Machine-learning estimates, not calculations

## SiC (space group P6_3mc, no. 186), diffusion of the Co_Si-V_Si complex, 4H, q = +2
ML-r2SCAN meta-GGA results
migration barrier: 5.09 eV

## CoSi2 (space group Fm-3m, no. 225), diffusion of the Ti_Si-V_Si complex, fluorite-type
ML-r2SCAN meta-GGA results
migration barrier: 1.95 eV

## zinc-blende GaAs, defect pair of an oxygen atom occupying an arsenic lattice site and a rhenium atom occupying a gallium lattice site
ML-estimated HSE06 hybrid DFT results
remark: shallow levels aren't counted
transition level above valence band (0/-1): 0.93 eV

## hexagonal La2O3, defect pair of a beryllium atom occupying a lanthanum lattice site and a germanium atom occupying a lanthanum lattice site
ML-estimated HSE06 hybrid DFT results
binding energy (positive if they attract) (Be_La(-2) + Ge_La(-3) → Be_La–Ge_La(-5)): -0.06 eV

## ferroelectric orthorhombic HfO2, defect pair of a titanium atom occupying a hafnium lattice site and a tungsten atom occupying a hafnium lattice site
ML-predicted HSE06 hybrid DFT results
binding energy (positive if they attract) (Fermi level at mid-gap): 0.25 eV

## monoclinic Ga2O3, defect pair of a phosphorus atom occupying an oxygen lattice site and a gallium vacancy
ML-estimated HSE06 hybrid DFT results
binding energy (positive if they attract) (between neutral defects): 5.71 eV

## HfZrO4 (space group Pc, no. 7), defect pair of a fluorine atom occupying an oxygen lattice site and interstitial beryllium, modeled as an ordered alloy
surrogate HSE06 hybrid DFT results
remark: shallow levels aren't counted
transition level above valence band (+1/-1): 4.92 eV

## CdTe (space group F-43m, no. 216), diffusion of the Nb_Cd-V_Cd complex, zinc-blende, q = -2
ML-r2SCAN meta-GGA results
migration barrier: 1.57 eV

## wurtzite ZnO (space group P6_3mc, no. 186), defect pair of a germanium atom occupying a zinc lattice site and a native zinc interstitial
ML-predicted HSE06 hybrid DFT results
binding energy (positive if they attract) (between neutral defects): 1.02 eV

## Al2O3 (space group R-3c, no. 167), migration of the niobium interstitial, corundum, q = +2
ML-predicted HSE06 hybrid DFT results
migration barrier: 3.08 eV

## c-In2O3, defect pair of a tungsten atom occupying an indium lattice site and a tungsten atom occupying an indium lattice site
estimated HSE06 hybrid DFT results
remark: shallow levels aren't counted
transition level below conduction band (+6/+5): 0.76 eV

## InP (space group F-43m, no. 216), migration of the tungsten interstitial, zinc-blende, q = +2
ML-r2SCAN meta-GGA results
migration barrier: 1.17 eV